Estimated by a model fitted to DFT

Crystal; Space group; Case; Method; Migration barrier [eV]
GaP; F-43m; Ge migration by the interstitial mechanism, zinc-blende, charge 0; ML-r2SCAN; 0.78
zinc-blende ZnTe; -; migration of the gold interstitial, q=+1; estimated r2SCAN; 0.38
hexagonal La2O3; -; migration of the gallium interstitial, q=-1; ML-HSE06; 0.82
3C-SiC; -; migration of the hafnium interstitial, q=0; ML-estimated HSE06; 1.76
α-quartz GeO2; -; migration of the carbon interstitial, q=0; estimated r2SCAN; 2.17
zinc-blende ZnSe; -; migration of the arsenic interstitial, q=-1; ML-estimated r2SCAN; 0.7
GaN; P63mc; P migration by the interstitial mechanism, wurtzite, charge +5; estimated HSE06; 2.53
rhombohedral TaLiO3; -; migration of the gold interstitial, q=+1; ML-r2SCAN; 1.43
θ-Al2O3; -; V_{Al}-mediated K_{Al} diffusion, q=-5; ML-predicted r2SCAN; 2.84
zinc-blende CdTe; -; V_{Te}-mediated O_{Te} diffusion, q=+1; surrogate r2SCAN; 1.5
rutile TiO2; -; migration of the manganese interstitial, q=+4; estimated HSE06; 1.34
HfO2; P21/c; Fe migration by the interstitial mechanism, monoclinic, charge +3; ML-r2SCAN; 3.33
β-Ga2O3; -; migration of the tungsten interstitial, q=+4; ML-estimated r2SCAN; 1.36
tetragonal ZrO2; -; migration of the nickel interstitial, q=0; ML-predicted r2SCAN; 1.37
bixbyite Sc2O3; -; V_{Sc}-mediated Hf_{Sc} diffusion, q=-2; ML-predicted r2SCAN; 3.01